ML-r²SCAN gives tetragonal K2TlVTe4 (#121) (evaluated at temperature T = 300 K) a phonon thermal conductivity of the isotopically pure crystal of 0.311 W/mK.
ML-r²SCAN gives tetragonal CrRh4CuGa2 (#123) a shear modulus of 86 GPa.